Estimates, from a fitted model

ML-estimated total thermal conductivity [W/(m K)]
cadmium cobaltite (CdCo2O4) = 7.8
TaCu2Te3 = 2.36
SnGeTe3 = 1.22
Ca1.008Mg0.984Fe0.0047Ga0.0003Mn0.003C2O6 = 5.7
AuCl6In = 1.08
NaBiSeO = 0.92
BaGeGa2O6 = 2.66
Sr8Ca9EuBi2P12 = 1.20
AsCl2.97Br0.03 = 0.87
P4/mmm MgPPt5 = 26.9
Cr4As6S21 = 3.01
Ba2MnPdS4 = 1.19
GeS0.7Se0.3 = 1.44
Rb4PbCl6 = 0.473
CuCoS2 = 7.5
Mg2Ge6Se5S4 = 1.51
C2/c KYW2O7.25Se0.75 = 2.21
NdO3S4 = 2.07
BiHSeO = 1.07
I-42d GeGaTe4Ag = 0.98
K2Ca3SnO6 = 3.75
Cd0.04Hg0.96Te = 1.25
Cd0.57Ba0.43F2 = 1.59
Ca2.88Mn0.0075Al2Cu0.09Ge3Ru0.0225O12 = 5.4